Surrogate-model predictions

## Y3Al5O12 in Ia-3d, C migration by the vacancy mechanism, garnet, on O's site, paired with a vacancy of O, charge 0
surrogate DFT (r2SCAN) results
migration barrier: 2.12 eV

## β-Ga2O3 in C2/m, Y on Ga's site next to a vacancy of Ga
surrogate hybrid DFT (HSE06) results
remark: shallow levels aren't counted
(−1/−2) thermodynamic transition level above the valence band edge: 2.05 eV

## wurtzite AlN, P replacing N adjacent to Be replacing Al
estimated hybrid DFT (HSE06) results
complex binding energy (E_F at the CBM, positive means attraction): 0.53 eV

## wurtzite ZnO in P63mc, Be on Zn's site next to Si on O's site
ML-predicted hybrid DFT (HSE06) results
remark: shallow levels aren't counted
(+1/0) thermodynamic transition level above the valence band edge: 1.26 eV

## m-HfO₂, K interstitial adjacent to Ta replacing Hf
ML-hybrid DFT (HSE06) results
complex binding energy (neutral defects, positive means attraction): 0.94 eV

## h-BN in P63/mmc, Be on B's site next to Zr on B's site
ML-predicted hybrid DFT (HSE06) results
complex binding energy (Be_B (q = 0) + Zr_B (q = +1) → (Be_B-Zr_B) (q = +1), positive means attraction): 0.91 eV

## zinc-blende GaP in F-43m, Ba on Ga's site next to O on P's site
ML-predicted hybrid DFT (HSE06) results
complex binding energy (Ba_Ga (q = -1) + O_P (q = +1) → (Ba_Ga-O_P) (q = 0), positive means attraction): 1.98 eV

## zinc-blende Si₀.₅Ge₀.₅, O interstitial adjacent to Pd replacing Ge, compositionally ordered alloy
surrogate hybrid DFT (HSE06) results
complex binding energy (Pd_Ge (q = 0) + Oᵢ (q = 0) → (Pd_Ge-Oᵢ) (q = 0), positive means attraction): 0.59 eV

## 3C-SiC in F-43m, No. 216, Cl replacing C adjacent to As replacing C
ML-predicted hybrid DFT (HSE06) results
complex binding energy (E_F at the VBM, positive means attraction): -1.34 eV

## cubic Sc₂O₃ in Ia-3, No. 206, H interstitial adjacent to Ti replacing Sc
surrogate hybrid DFT (HSE06) results
remark: shallow levels aren't counted
(0/−1) thermodynamic transition level above the valence band edge: 4.57 eV

## sinoite (Si₂N₂O), Nb replacing Si adjacent to Al replacing Si
estimated hybrid DFT (HSE06) results
remark: shallow levels aren't counted
(−1/−2) thermodynamic transition level below the conduction band edge: 1.57 eV

## diamond-cubic Ge, Cl interstitial adjacent to a C interstitial
estimated hybrid DFT (HSE06) results
complex binding energy (Cᵢ (q = 0) + Clᵢ (q = 0) → (Cᵢ-Clᵢ) (q = 0), positive means attraction): 1.58 eV

## cubic In₂O₃, F interstitial adjacent to Cu replacing In
surrogate hybrid DFT (HSE06) results
remark: shallow levels aren't counted
(−2/−3) thermodynamic transition level above the valence band edge: 2.32 eV

## MgO in Fm-3m, C on Mg's site next to Hf on Mg's site
ML-hybrid DFT (HSE06) results
remark: shallow levels aren't counted
(−1/−2) thermodynamic transition level above the valence band edge: 5.57 eV

## ordered Hf₀.₅Zr₀.₅O₂ in Pc, No. 7, Ti replacing Zr adjacent to Ca replacing Hf, compositionally ordered alloy
ML-estimated hybrid DFT (HSE06) results
remark: shallow levels aren't counted
(−3/−4) thermodynamic transition level below the conduction band edge: 0.09 eV

## wurtzite GaN, Se replacing N adjacent to C replacing N
ML-hybrid DFT (HSE06) results
remark: shallow levels aren't counted
(+1/0) thermodynamic transition level above the valence band edge: 0.56 eV

## c-Si, substitutional W adjacent to substitutional Bi
surrogate hybrid DFT (HSE06) results
complex binding energy (Bi_Si (q = +1) + W_Si (q = 0) → (Bi_Si-W_Si) (q = +1), positive means attraction): 0.48 eV

## alpha-Al₂O₃, Fe replacing Al adjacent to F replacing O
surrogate hybrid DFT (HSE06) results
remark: shallow levels aren't counted
(−1/−2) thermodynamic transition level above the valence band edge: 7.58 eV

## diamond-cubic C in Fd-3m, No. 227, interstitial Re diffusion, singly positive
ML-DFT (r2SCAN) results
migration barrier: 3.93 eV

## rhombohedral LaAlO3 in R-3c, Ge on La's site next to Zn on La's site
ML-predicted hybrid DFT (HSE06) results
remark: shallow levels aren't counted
(0/−2) thermodynamic transition level above the valence band edge: 3.64 eV

## baddeleyite (ZrO₂), vacant Zr site adjacent to Mo replacing Zr
ML-estimated hybrid DFT (HSE06) results
complex binding energy (Mo_Zr (q = +2) + Va_Zr (q = -4) → (Mo_Zr-Va_Zr) (q = -2), positive means attraction): 2.22 eV

## InGaZnO₄ in P2/m, No. 10, Sc replacing In adjacent to Ag replacing Ga, compositionally ordered alloy
ML-predicted hybrid DFT (HSE06) results
remark: shallow levels aren't counted
(+1/0) thermodynamic transition level above the valence band edge: 0.48 eV

## zinc-blende InP, F interstitial adjacent to a vacant In site
estimated hybrid DFT (HSE06) results
remark: shallow levels aren't counted
(−1/−2) thermodynamic transition level above the valence band edge: 0.89 eV

## 2H-WSe₂ in P6₃/mmc, No. 194, vanadium interstitial adjacent to Mg replacing W
ML-hybrid DFT (HSE06) results
remark: shallow levels aren't counted
(0/−1) thermodynamic transition level above the valence band edge: 0.56 eV